Values estimated by a neural network for known or invented materials:

When Au(001) on La2SiO5(−101) (X1 oxyorthosilicate structure) is calculated with ML-r²SCAN+rVV10 with HSE06 band edges, the n-type Schottky barrier height is 3.55 eV.
When Cs2CuTaS4 in Fddd is calculated with ML-r²SCAN+rVV10, the E_f is -1.31 eV per atom.